Compound, Symmetry, Theory, Effective hole mass parallel to the ab plane [m_e]
hexagonal Ga2BP3O12, P6_3/m, ML-r2SCAN meta-GGA, 16.4
trigonal Sr2PoCl2, P-3m1, ML-r2SCAN+rVV10, 0.74
trigonal Sr2H3Cl, P-3m1, ML-r2SCAN meta-GGA, 0.234
tetragonal CdCaO2, P-4m2, ML-r2SCAN meta-GGA, 3.10
tetragonal AgCuB2S4, I-4, ML-r2SCAN meta-GGA, 1.22
trigonal Hg3O2(TeO4), P3_121, ML-r2SCAN+rVV10, 3.4
rhombohedral Mg2GeIO6, R3, ML-r2SCAN meta-GGA, 6.6
FrRb2Cd2Cl7, I4/mmm, ML-r2SCAN+rVV10, 1.27
rhombohedral LiAg2AsCl6, R3, ML-r2SCAN+rVV10, 4.0
tetragonal Cs4OS, P4/mmm, ML-r2SCAN+rVV10, 2.64
rhombohedral CdMnS2, R-3m, ML-r2SCAN meta-GGA, 0.95
trigonal MgSe2O6F2, P-3, ML-r2SCAN+rVV10, 7.6
Na4SnSe4, P-421c, ML-r2SCAN+rVV10, 1.49
tetragonal Fr2Cs5O2Br3, I4/mmm, ML-r2SCAN+rVV10, 1.14
tetragonal K2MgSiS4, I4/mmm, ML-r2SCAN+rVV10, 1.33
rhombohedral Sr2SeTe, R-3m, ML-r2SCAN+rVV10, 0.60